Please note that all values here are machine-learned estimates of the indicated method's results, not actual calculations or measurements. Some random noise has been added.

With exchange and correlation described by ML-estimated r2SCAN, the interfacial dopant segregation energy for Sb occupying one Si site at the interface of Si(111) with an overlayer of HfRh (relaxed from COD 1522742) (remark: an idealized interface) is -1.22 eV.
Within ML-estimated r2SCAN, the interfacial segregation energy (energy at the preferred interface site, taking the semiconductor interior as zero) for Pb on SiGe(110) with a single Al interstitial at the interface (remark: an idealized interface) comes to about -2.5 eV.
In ML-estimated r2SCAN, the segregation energy (dopant energy at the best interface site minus that inside the semiconductor) associated with the As_Si substitutional defect at the boundary between Si(001) and a film of Sc (remark: an idealized interface) is about -1.2 eV.
Next is Al at a site normally held by Ge at the interface of LaSi (FeB type) on Ge(001) (remark: an idealized interface), where ML-estimated r2SCAN puts the best-site segregation energy at about -0.8 eV.
For reference, the ML-estimated HSE06 defect-pair binding energy for a pair of adjacent defects in bulk hexagonal BN comprising an extra B atom between lattice sites and C substituting for N (remark: all defects neutral) is about 5.02 eV.
ML-estimated r2SCAN+rVV10 predicts the relaxed separation work (lower of the values for leaving the impurity on the film or on the substrate) for the Sc(0001)/B-ended ZrB2(0001) (aluminium diboride structure) stack with Zr at a dose of 6.6e14 cm^-2 between the layers (remark: this method has passed no lab check, and failed one on pairs that react) to be 5.2 J/m².
The predicted work of separation (relaxed, with the impurity staying on whichever surface gives the lower energy) for a film of Ru(0001) on rock salt-type SrO(110) with 12.5 O atoms per square nanometre at the interface (remark: not checked against measurements), using ML-estimated r2SCAN, is 1.0 J/m2.
If you need the binding energy (neutral pair relative to its separate neutral parts, positive if bound) for the nearest-neighbour pair of interstitial F and the Nb_i defect in rhombohedral LaAlO3, ML-estimated HSE06 gives 4.8 eV.
Within ML-estimated HSE06, the pair binding energy for the nearest-neighbour pair of Si occupying one N site and a single Ni atom replacing B in bulk hexagonal BN (remark: all defects neutral) comes to 3.88 eV.
With the ML-estimated HSE06 functional, the interstitial binding energy (relative to the existing neutral cluster and a distant neutral interstitial, positive if bound) for the B_i defect attached to a vacancy with two Al on neighbouring lattice sites in Ge works out to 5.1 eV.
For the vacancy-dopant cluster Bi3V in Ge (Fd-3m) with an interstitial Mn atom attached, the ML-estimated HSE06 trapping energy (energy released when the neutral cluster binds one more neutral interstitial) is 1.46 eV.
Checked the ML-estimated r2SCAN+rVV10 relaxed work of separation (impurity left on the energetically preferred surface) for Ta(110) deposited over Mn at 3.1 atoms per nm² on WSi2(101) (molybdenum disilicide structure) (remark: this method has passed no lab check, and failed one on pairs that react) and got 4.4 J/m².
The ML-estimated HSE06 prediction for the total binding energy (neutral cluster relative to all its separate neutral parts, positive if bound) of a vacant site bordered by one C and one Sb in substitutional positions in germanium is 1.86 eV.
The defect-defect binding energy that ML-estimated HSE06 assigns to one Cu atom in an interstitial position with the Pd interstitial as its nearest neighbour in BAs (remark: all defects neutral) is 0.9 eV.
